tetragonal GeTe2 (germanium ditelluride) [I-42d, no. 122] by ML-DFT (r2SCAN) → bandgap (r2SCAN, SOC not included) 0.44 eV
tetragonal FeAl2NiN [P4/mmm, no. 123] by ML-DFT (r2SCAN) → opaque-surface solar absorptance α_sol 50.6 %
monoclinic Hf2TiY2Pd2P4 [Pm, no. 6] by ML-DFT (r2SCAN) → worst-axis resistivity scaling figure of merit ρ_0 × λ 70 ×10⁻¹⁶ Ω m²
trigonal Ru3Au5 [P3m1, no. 156] by ML-DFT (r2SCAN) → cohesive energy including spin-orbit coupling 4.39 eV/atom